Surrogate-model predictions

crystal & functional & remark & result \\
\hline
Ti(0001) (P6$_3$/mmc) deposited on TiAl$_3$(101) (I4/mmm) & ML-r2SCAN+rVV10 & - & work of separation per unit area 4 J/m2 \\
Fd-3m PrPt2(111) on P42/mnm SnO2(101) & ML-r2SCAN+rVV10 & this method failed a lab check: work of separation & work of separation per unit area 3.67 J/m2 \\
P21/m TaSe3(001) on Pm-3m FeCo(110) & ML-r2SCAN+rVV10 & - & work of separation per unit area 1.98 J/m2 \\
TiB$_2$(10$\bar{1}$2) (P6/mmm) deposited on LiF(100) (Fm$\bar{3}$m) & ML-r2SCAN+rVV10 & this method failed a lab check: work of separation & work of separation per unit area 0.97 J/m2 \\
Nb$_3$S$_4$(11$\bar{2}$0) (P6$_3$/m) deposited on ZnSe(110) (F$\bar{4}$3m) & ML-r2SCAN+rVV10 & this method failed a lab check: work of separation & work of separation per unit area 0.32 J/m2 \\
Pd$_3$Sn(100) (Pm$\bar{3}$m) deposited on Ni$_3$B(001) (Pnma) & ML-r2SCAN+rVV10 & - & work of separation per unit area 4.07 J/m2 \\
YSi$_2$(001) (I4$_1$/amd) deposited on TlBiS$_2$(01$\bar{1}$2) (R$\bar{3}$m) & ML-r2SCAN+rVV10 & this method failed a lab check: work of separation & work of separation per unit area 0.82 J/m2 \\
CuTe(001) (Pmmn) deposited on TiAl$_3$(101) (I4/mmm) & ML-r2SCAN+rVV10 & - & work of separation per unit area 1.2 J/m2 \\
Ba(110) on a LaPO$_4$(010) substrate & ML-r2SCAN+rVV10 & this method failed a lab check: a work of adhesion's change between two substrates & interface separation energy 0.65 J/m2 \\
C2/m Ni3Sn4(20-1) on P63/mmc Mg(10-10) & ML-r2SCAN+rVV10 & - & work of separation per unit area 1.79 J/m2 \\
Hf$_5$Te$_4$(110) (I4/m) deposited on Ru(0001) (P6$_3$/mmc) & ML-r2SCAN+rVV10 & - & work of separation per unit area 2.5 J/m2 \\
Au(111) (Fm$\bar{3}$m) deposited on OsP$_2$(010) (Pnnm) & ML-r2SCAN+rVV10 & this method failed a lab check: work of separation & work of separation per unit area 2.21 J/m2 \\